Machine-learning estimates for real and hypothetical materials.

ML-r2SCAN+rVV10 gives ZrTeS (P3m1) a CIELAB lightness L* of 70.6.